Estimates for ideal, clean interfaces

[ML-predicted r2SCAN+rVV10] CaSnO3(001) [Pnma] with a NaCl(110) [Fm-3m] overlayer: work of separation per unit area = 0.98 J/m^2
[ML-predicted r2SCAN+rVV10] NiGe(011) [Pnma] with a Ta5N6(10-10) [P63/mcm] overlayer: work of separation per unit area = 2.71 J/m^2
[ML-predicted r2SCAN+rVV10] Pm-3m SmRh(110) on P-3m1 Co2AlSi2(0001): work of separation per unit area = 3.13 J/m^2
[ML-predicted r2SCAN+rVV10] Fm-3m Al(111) on P-3m1 Nd2O2Se(01-11) (remark: this method failed a lab check: work of separation): work of separation per unit area = 0.91 J/m^2